Approximate values from a learned model for real and hypothetical materials (not first-principles results):

Crystal, Symmetry, System, Functional, Work function [eV]
(011)-oriented Ba2InN surface, Cmcm, -, ML-r2SCAN, 2.30
(11-24)-oriented ordered Nb0.5Ta0.5B2 surface, P6/mmm, -, ML-r2SCAN, 4.28
(110)-oriented Hf2MnCu surface, P4/mmm, -, ML-r2SCAN, 4.13
Ca3YAl8, P3m1, (11-20) surface, ML-r2SCAN, 3.85
(100)-oriented NiAsSe surface, P213, -, ML-r2SCAN, 4.93
Cu2Zn, P-3m1, (01-12) surface, ML-r²SCAN+rVV10, 4.67
Li2AuZn, F-43m, (110) surface, ML-r²SCAN+rVV10, 3.82
(101)-oriented Fe3Cu8Ge3Pt4 surface, P4/nmm, -, ML-r2SCAN, 4.67
(210)-oriented PdSiAs surface, P213, -, ML-r²SCAN+rVV10, 4.85
(301)-oriented CrRh8 surface, I4/mmm, -, ML-r2SCAN, 5.01
(101)-oriented BaFe2Sb2 surface, P4/nmm, -, ML-r2SCAN, 3.25
Ca2MnGe3, P63/mmc, (20-21) surface, ML-r2SCAN, 3.54
(110)-oriented Hf2ZnIn surface, Fm-3m, -, ML-r2SCAN, 4.28
(10-12)-oriented La2PtTe surface, P63/mmc, -, ML-r²SCAN+rVV10, 2.83
(001)-oriented Sb5As4Se surface, Immm, -, ML-r²SCAN+rVV10, 4.39
(111)-oriented TiNb surface, Fd-3m, -, ML-r²SCAN+rVV10, 3.57